MgMnP$_{2}$O$_{7}$ (space group P2$_{1}$/c), (0 1 1) face by ML-r2SCAN+U => half the trace of the surface stress tensor (tensile positive) 0.89 N/m